Estimates, from a fitted model

# ML-estimated volume per atom V₀ [Å³]; ML-estimated formation enthalpy [eV per atom]; ML-estimated Debye temperature [kelvins]
monoclinic Mg₂Cu(OH)₆ (P2₁/c, monoclinic): 7.9 -1.60 579
orthorhombic yttrium aluminum phosphide YAlP (Pnma, orthorhombic): 20 -1.13 390
Ga₄BrN₃ClF₃: 15.8 -1.40 312
NbAlRe intermetallic: 15.6 -0.40 409
sodium copper tantalum oxide Na₃Cu₂TaO₆: 11.4 -1.96 405
Ti0.1Sc0.9Ga2: 17.7 -0.60 370